Formula  Space group  Theory  Plasma frequency [eV]
Ru1 Te2 Ti6  No. 1  ML-r²SCAN  1.7
Ge3 In1 Rh4 Sb1 Y5  No. 160  ML-r²SCAN  2.8